Q: What does ML-r2SCAN meta-GGA give for HfSiC6 [P63mc, no. 186]?
A: The ε∞ is 6.35.

Task: estimate the ML-r²SCAN0 result for C18S2F10 [P-1, no. 2].
Answer: ε∞ 3.12

Task: estimate the ML-HSE06, on the structure from r²SCAN+U result for ScFeCa2O5 [Pmc21, no. 26].
Answer: ε∞ 4.03

Task: estimate the ML-r2SCAN meta-GGA result for BiAl2As [I-42d, no. 122].
Answer: electronic contribution to the dielectric constant from r2SCAN 11.1

Task: estimate the ML-HSE06, on the structure from r²SCAN+rVV10 result for MnSmCsSe3 [Cmcm, no. 63].
Answer: optical dielectric constant ε∞ calculated with HSE06 4.91

Task: estimate the ML-r2SCAN meta-GGA result for Nb3Li4NaBa2O12 [P-1, no. 2].
Answer: ε∞ 3.61

Task: estimate the ML-HSE06 hybrid DFT result for BaAg2SiTeSe3 [P1].
Answer: ε∞ 6.64

Task: estimate the ML-r2SCAN meta-GGA result for Ba4O4Se2S [Pnma].
Answer: electronic contribution to the dielectric constant from r2SCAN 4.34

Task: estimate the ML-r²SCAN and PBEsol+U result for IrGaSe3 [Pnma, no. 62].
Answer: ε∞ 10.2

Q: What does ML-HSE06 hybrid DFT give for Ag3Al3Cs4Te8S18 [C2, no. 5]?
A: The ε∞ is 5.54.

Q: What does ML-HSE06 hybrid DFT give for BaV3RhSe2O14 [Aem2]?
A: The ε∞ is 4.31.

Q: What does ML-r²SCAN and r²SCAN+rVV10 give for SnK3Te3 [C2/m, no. 12]?
A: The ε∞ is 5.07.